Estimates from a network trained on simulations for real and hypothetical materials.

When bilayer LaSe2S is calculated with ML-r2SCAN+rVV10 (remark: this method failed a lab check), the work of separation W_sep is 0.36 J/m². We ran ML-r2SCAN+rVV10 on bilayer ZrTe3 (remark: this method failed a lab check) and found that its work of separation W_sep is 0.38 J/m². When bilayer V3TeI7 is calculated with ML-r2SCAN+rVV10 (remark: this method failed a lab check), the work of separation W_sep is 0.23 J/m². When bilayer TaSiTe3 is calculated with ML-r2SCAN+rVV10 (remark: this method failed a lab check), the work of separation W_sep is 0.32 J/m². We ran ML-r2SCAN+rVV10 on bilayer CrAsS4 (remark: this method failed a lab check) and found that its work of separation W_sep is 0.26 J/m². We ran ML-r2SCAN+rVV10 on bilayer AlOBr (remark: this method failed a lab check) and found that its work of separation W_sep is 0.22 J/m². When bilayer TaPd2Se2 is calculated with ML-r2SCAN+rVV10 (remark: this method failed a lab check), the work of separation W_sep is 0.38 J/m². We ran ML-r2SCAN+rVV10 on bilayer AlGeTe3 (remark: this method failed a lab check) and found that its work of separation W_sep is 0.25 J/m². We ran ML-r2SCAN+rVV10 on bilayer NbReTe4 (remark: this method failed a lab check) and found that its work of separation W_sep is 0.35 J/m². When bilayer MnAs2Te4 is calculated with ML-r2SCAN+rVV10 (remark: this method failed a lab check), the work of separation W_sep is 0.33 J/m². When bilayer CuAlP2Se6 is calculated with ML-r2SCAN+rVV10 (remark: this method failed a lab check), the work of separation W_sep is 0.27 J/m². When bilayer BiCl3 is calculated with ML-r2SCAN+rVV10 (remark: this method failed a lab check), the work of separation W_sep is 0.19 J/m². We ran ML-r2SCAN+rVV10 on bilayer NaNH3I (remark: this method failed a lab check) and found that its work of separation W_sep is 0.28 J/m². We ran ML-r2SCAN+rVV10 on bilayer RaPSe3 (remark: this method failed a lab check) and found that its work of separation W_sep is 0.26 J/m². We ran ML-r2SCAN+rVV10 on bilayer LaHI2 (remark: this method failed a lab check) and found that its work of separation W_sep is 0.21 J/m². We ran ML-r2SCAN+rVV10 on bilayer WTe3 (remark: this method failed a lab check) and found that its work of separation W_sep is 0.37 J/m².